Machine-learning estimates for possibly hypothetical materials (not simulated directly).

We ran ML-DFT (r2SCAN) on stannite Ag2CoSnS4 and found that its E(VB) − E(VB−1) in the spin channel of the valence-band maximum is 0.018 eV.

When LaCuMgHgO6 (space group Pc, monoclinic) is calculated with ML-r²SCAN+U, the E(VB) − E(VB−1) in the spin channel of the valence-band maximum is 0.005 eV.

We ran ML-DFT (r2SCAN) on CuTi2O2(VO4)2 (space group P2_1/c, monoclinic) and found that its E(VB) − E(VB−1) in the spin channel of the valence-band maximum is 0.021 eV.

We ran ML-r²SCAN+rVV10 on CsInVCl6 (space group P312, trigonal) and found that its E(VB) − E(VB−1) in the spin channel of the valence-band maximum is 0.006 eV.

When HgMnCl4 (space group R-3m) is calculated with ML-r²SCAN+U+rVV10, the E(VB) − E(VB−1) in the spin channel of the valence-band maximum is 0.010 eV.

We ran ML-r²SCAN+U on Ba3FeSbMoAsO10 (space group P-1, triclinic) and found that its E(VB) − E(VB−1) in the spin channel of the valence-band maximum is 0.301 eV.

We ran ML-DFT (r2SCAN) on Sr5Co2As2N3 (space group P-1, triclinic) and found that its E(VB) − E(VB−1) in the spin channel of the valence-band maximum is 0.079 eV.

When BaRuF6 (space group C2, monoclinic) is calculated with ML-DFT (r2SCAN), the E(VB) − E(VB−1) in the spin channel of the valence-band maximum is 0.565 eV.

When MoC2Br5 (space group Immm, orthorhombic) is calculated with ML-r²SCAN+U+rVV10, the E(VB) − E(VB−1) in the spin channel of the valence-band maximum is 0.131 eV.

When C10H10Cl4MnAs2 (space group C2/c, monoclinic) is calculated with ML-r²SCAN+rVV10, the E(VB) − E(VB−1) in the spin channel of the valence-band maximum is 0.003 eV.

We ran ML-r²SCAN+U on GaScCr2O6 (space group P4_22_12, tetragonal) and found that its E(VB) − E(VB−1) in the spin channel of the valence-band maximum is 0.000 eV.

We ran ML-r²SCAN+U on Rb2FeSnO4 (space group C2/c) and found that its E(VB) − E(VB−1) in the spin channel of the valence-band maximum is 0.284 eV.

When TlLiOsCl6 (space group C2, monoclinic) is calculated with ML-r²SCAN+rVV10, the E(VB) − E(VB−1) in the spin channel of the valence-band maximum is 0.425 eV.

When BaZnUO6 (space group P312) is calculated with ML-r²SCAN+U, the E(VB) − E(VB−1) in the spin channel of the valence-band maximum is 0.039 eV.

We ran ML-DFT (r2SCAN) on Na2Ba6Pt2V2O17 (space group P6_3/mmc, hexagonal) and found that its E(VB) − E(VB−1) in the spin channel of the valence-band maximum is 0.002 eV.

We ran ML-DFT (r2SCAN) on MgFeNi2MoP2O13 (space group Pmn21) and found that its E(VB) − E(VB−1) in the spin channel of the valence-band maximum is 0.004 eV.